Estimated by a model fitted to DFT

Task: estimate the estimated r²SCAN+rVV10 result for trigonal SrMg2N2(0001) grown on half-Heusler YNiSb(110).
Answer: work of separation 1.41 J/m²

Q: What does estimated r²SCAN+rVV10 give for bcc Nb(110) grown on tetragonal CuInSe2(103) (remark: this method failed a lab check: work of separation)?
A: The work of separation is 2.76 J/m².